According to ML-r2SCAN with hybrid band edges, amorphous In0.7Ga0.3O1.29N0.14 on GaAs (remark: a learned potential made the glass; this method failed a lab check) has an electron barrier of -1.1 eV.

According to ML-r²SCAN, LaN2PtRhSr (P4/mmm, #123) has a shear modulus of 56 GPa.

According to ML-r2SCAN+rVV10, amorphous Ge48As14Se31Te7 (remark: a learned potential made the glass) has a formation energy of 0.0 eV/atom.

At the ML-r2SCAN+rVV10 level, Pm-3m MgAg(100) on P42/mnm SnO2(101) (remark: this method failed a lab check) shows a work of separation of 2.8 J/m².